Estimated by a model fitted to DFT

Task: estimate the surrogate r2SCAN+rVV10 result for a film of trigonal ditantalum nitride (11-2-1) on hexagonal NbAu2 (10-10).
Answer: work of interfacial separation 4.7 J/m2

Q: What does surrogate r2SCAN+rVV10 give for P3121 Se(10-10) on R-3m BaTiF6(01-12)?
A: The work of interfacial separation is 0.2 J/m2.

Q: What does surrogate r2SCAN+rVV10 give for P63/mmc Ti2AlN(0001) on R-3m Ti8C5(01-12)?
A: The work of interfacial separation is 3.9 J/m2.

Task: estimate the surrogate r2SCAN+rVV10 result for a film of cubic HoRh (100) on orthorhombic YGe3 (001).
Answer: work of interfacial separation 3.6 J/m2

Task: estimate the surrogate r2SCAN+rVV10 result for a film of rhombohedral Bi2GeTe4 (0001) on hexagonal CaAgAs (10-10).
Answer: work of interfacial separation 0.8 J/m2

Task: estimate the surrogate r2SCAN+rVV10 result for a film of orthorhombic germanium selenide (100) on cubic strontium telluride (100).
Answer: work of interfacial separation 0.5 J/m2

Q: What does surrogate r2SCAN+rVV10 give for a film of tetragonal InGaP2 (001) [zincblende (100)] on monoclinic Bi2In4S9 (100)?
A: The work of interfacial separation is 0.5 J/m2.

Task: estimate the surrogate r2SCAN+rVV10 result for a film of hexagonal zinc (0001) on tetragonal Sr2ZnN2 (001) (remark: this method failed a lab check: work of separation).
Answer: work of interfacial separation 1 J/m2